# Values estimated by a neural network for materials that may not exist (not simulated directly)

Compound & Symmetry & System & Theory & Remark & Result \\
\hline
BaBi$_{2}$Ge$_{2}$O$_{8}$ & No. 62 & - & ML-DFT-r2SCAN & - & mean longitudinal optical phonon energy 44 meV \\
Ca$_{2}$Bi$_{2}$O$_{5}$ & No. 2 & Be interstitial defect & ML-r²SCAN, against HSE06's band edges & - & depth of the defect's deepest level from the nearer band edge 1.1 eV \\
Cu$_{2}$IrPd$_{3}$Rh$_{2}$ & No. 47 & - & ML-DFT-r2SCAN & - & bulk modulus −V(∂P/∂V) 222 GPa \\
AgPd$_{2}$Te$_{3}$ & No. 164 & - & ML-DFT-r2SCAN & - & L* (CIELAB colour) 83 \\
SrV$_{4}$O$_{11}$ & No. 182 & - & ML-DFT-r2SCAN & - & ΔE(VB1–VB2) 0.00 eV \\
RbVOBr$_{4}$ & No. 5 & - & ML-r²SCAN+rVV10 shifted to the HSE06 gap & - & birefringence Δn at 589 nm 0.9 \\
Rb2KTl3Cl6 & C2/m & - & ML-r²SCAN+rVV10 & - & estimated band gap with SOC 3.7 eV \\
Rb$_{2}$Y$_{4}$Cu$_{4}$Se$_{9}$ & No. 12 & - & ML-DFT-r2SCAN & - & elastic constant C$_{44}$ 27 GPa \\
C$_{14}$H$_{8}$N$_{2}$O$_{2}$ & No. 65 & - & ML-r²SCAN+rVV10 & - & ΔE(VB1–VB2) 0.03 eV \\
C$_{16}$H$_{12}$Cl$_{2}$CoN$_{8}$ & No. 2 & - & ML-r²SCAN+rVV10 and HSE06 & - & highest polar longitudinal optical phonon frequency 3337 1/cm \\
RhGaSeS$_{2}$ & No. 36 & at 300 K & ML-r²SCAN+rVV10 & - & lattice thermal conductivity along the c axis 11 W/m·K \\
RbAgSe$_{4}$ & No. 19 & Cl at the Se position & ML-r²SCAN+rVV10 with HSE06 band edges & further charges may be stable & charge-state transition level (+1/0) under the CBM 1.4 eV \\
P212121 Ag2SiO3(010) on Pnma CsPbBr3(010) & - & - & ML-r²SCAN+rVV10 & - & interfacial dipole -0.2 eV \\
W$_{2}$ZrGa & No. 156 & - & ML-DFT-r2SCAN & - & atomic volume 17 Å³/atom \\
TaPd$_{6}$Zn & No. 123 & - & ML-DFT-r2SCAN & - & minimum plasma energy ħω_p 3.0 eV \\
ZnNiGa$_{4}$O$_{8}$ & No. 160 & - & ML-r²SCAN+U & - & density of states effective mass of holes 14 m₀ \\